Learned estimates of DFT results (not simulated directly)

ML-r²SCAN+rVV10 with HSE06 band edges run on cubic AgCl(111)/rhombohedral Y6WO12(10-11) interface finished: valence offset (film less substrate) = 0.9 eV
ML-r²SCAN+rVV10 with HSE06 band edges run on P2/c ZnWO4(110) on Ia-3 Y2O3(110) finished: valence offset (film less substrate) = -0.3 eV
ML-r²SCAN+rVV10 with HSE06 band edges run on tetragonal BaWO4(101)/cubic Bi12GeO20(100) interface finished: valence offset (film less substrate) = -1.2 eV
ML-r²SCAN+rVV10 with HSE06 band edges run on orthorhombic BaB2Se6(001)/tetragonal Li2CN2(101) interface finished: valence offset (film less substrate) = -0.4 eV
ML-r²SCAN+rVV10 with HSE06 band edges run on tetragonal Ca4Sb2O(001)/hexagonal WS2(0001) interface, lattice match 2 finished: valence offset (film less substrate) = 1.1 eV
ML-r²SCAN+rVV10 with HSE06 band edges run on SiC(110) [F-43m]/rhombohedral GaGeTe(0001) interface finished: valence offset (film less substrate) = -1.4 eV
ML-r²SCAN+rVV10 with HSE06 band edges run on F-43m BP(110) on Fm-3m CdF2(110) finished: valence offset (film less substrate) = 4.4 eV
ML-r²SCAN+rVV10 with HSE06 band edges run on cubic ZnGa2O4(100)/rhombohedral RbPrSe2(10-11) interface (remark: 4f levels left out) finished: valence offset (film less substrate) = -2.6 eV